Task: estimate the ML-r2SCAN+U result for BaMnO3 in R-3m, No. 166 (remark: without LO-TO splitting).
Answer: highest zone-center phonon frequency 702 cm-1

Q: What does ML-r2SCAN give for Na2NdV4F11 in Imm2, No. 44?
A: The shear modulus is 27.2 GPa.